Estimates for ideal, clean interfaces

| compound | method | remark | result |
|---|---|---|---|
| film of Cr2AlC(0001) on BeO(0001)B | estimated r2SCAN+rVV10 | this method failed a lab check: work of separation | ideal work of separation (W_sep) 2.48 J m-2 |
| I-42d CdSiAs2(110) on C2/m MgMoO4(110) | estimated r2SCAN+rVV10 | - | ideal work of separation (W_sep) 0.38 J m-2 |
| film of Pt2B(0001) on CuSe2(010) | estimated r2SCAN+rVV10 | - | ideal work of separation (W_sep) 1.68 J m-2 |
| film of Sr(0001) on Cr5B3(112) | estimated r2SCAN+rVV10 | - | ideal work of separation (W_sep) 2.5 J m-2 |
| film of Mo(110) on Sr(10-10) | estimated r2SCAN+rVV10 | - | ideal work of separation (W_sep) 2.15 J m-2 |
| film of TmAu(110) on W5Si3(101) | estimated r2SCAN+rVV10 | - | ideal work of separation (W_sep) 3.23 J m-2 |
| film of Sn(110) on CoSi(111) | estimated r2SCAN+rVV10 | - | ideal work of separation (W_sep) 2.76 J m-2 |
| film of β-W(110) on MgCu2(100) | estimated r2SCAN+rVV10 | - | ideal work of separation (W_sep) 3.82 J m-2 |
| film of CrO2(100) on CuAu3(100) | estimated r2SCAN+rVV10 | - | ideal work of separation (W_sep) 1.62 J m-2 |
| film of VRh3(110) on ThIr5(0001) | estimated r2SCAN+rVV10 | - | ideal work of separation (W_sep) 5.3 J m-2 |
| P-4m2 AlInP2(112) [zincblende (110)] on Pmc21 AlGaN2(100) [wurtzite (11-20)] | estimated r2SCAN+rVV10 | - | ideal work of separation (W_sep) 1.41 J m-2 |
| film of Ag2SeO4(001) on B6As(01-12) | estimated r2SCAN+rVV10 | - | ideal work of separation (W_sep) 3.3 J m-2 |
| film of YNi2(110) on TiAl3(112) | estimated r2SCAN+rVV10 | - | ideal work of separation (W_sep) 3.66 J m-2 |
| film of PtSb(10-11) on RbBr(100) | estimated r2SCAN+rVV10 | this method failed a lab check: work of separation | ideal work of separation (W_sep) 0.41 J m-2 |
| Pnnm Bi2O2S(021) on C2/m As2Te3(001) | estimated r2SCAN+rVV10 | - | ideal work of separation (W_sep) 0.43 J m-2 |
| film of TaS2(0001) on CaMg2As2(0001) | estimated r2SCAN+rVV10 | this method failed a lab check: work of separation | ideal work of separation (W_sep) 0.83 J m-2 |
| film of NdSe(100) on hexagonal C(0001) | estimated r2SCAN+rVV10 | - | ideal work of separation (W_sep) 0.42 J m-2 |
| Re(0001) on top of Ni2B(101) (CuAl2 type) | estimated r2SCAN+rVV10 | this method has passed no lab check, and failed one on pairs that react | separation work 5.17 J m-2 |
| Fddd TiSi2(001) on R-3m RbLuSe2(10-14) | estimated r2SCAN+rVV10 | this method failed a lab check: work of separation | ideal work of separation (W_sep) 0.91 J m-2 |
| Pmmn RuB2(110) on Pm-3m BaNbO3(100) | estimated r2SCAN+rVV10 | - | ideal work of separation (W_sep) 2.04 J m-2 |
| film of V2C(111) on Ag3Sn(001) | estimated r2SCAN+rVV10 | - | ideal work of separation (W_sep) 2.77 J m-2 |
| film of Ni3Si(111) on Tl2O(0001) | estimated r2SCAN+rVV10 | this method failed a lab check: work of separation | ideal work of separation (W_sep) 1.04 J m-2 |
| film of Ti5Te4(100) on BaAg2(011) | estimated r2SCAN+rVV10 | - | ideal work of separation (W_sep) 0.54 J m-2 |
| film of Cu3Al(001) on Ta3B2(110) | estimated r2SCAN+rVV10 | - | ideal work of separation (W_sep) 3.89 J m-2 |
| film of NbRh3(111) on AlAsO4(0001) | estimated r2SCAN+rVV10 | this method failed a lab check: work of separation | ideal work of separation (W_sep) 1.95 J m-2 |
| C2/c Pd5B2(100) on P21212 Pd7Se4(100) | estimated r2SCAN+rVV10 | - | ideal work of separation (W_sep) 2.78 J m-2 |
| film of YRh2(111) on Nb6C5(11-1) | estimated r2SCAN+rVV10 | - | ideal work of separation (W_sep) 3.37 J m-2 |
| film of Ru5Si3(110) on HoS(100) | estimated r2SCAN+rVV10 | - | ideal work of separation (W_sep) 2.62 J m-2 |
| film of LaRh(111) on hexagonal C(0001) | estimated r2SCAN+rVV10 | - | ideal work of separation (W_sep) 0.61 J m-2 |
| film of NiAs(10-10) on HgPo(110) | estimated r2SCAN+rVV10 | - | ideal work of separation (W_sep) 1.11 J m-2 |
| Co(0001) on top of B-ended TaB2(0001) (aluminium diboride type) | estimated r2SCAN+rVV10 | this method has passed no lab check, and failed one on pairs that react | separation work 4.39 J m-2 |
| film of V3B4(001) on Sr3V2O8(01-12) | estimated r2SCAN+rVV10 | this method failed a lab check: work of separation | ideal work of separation (W_sep) 1.34 J m-2 |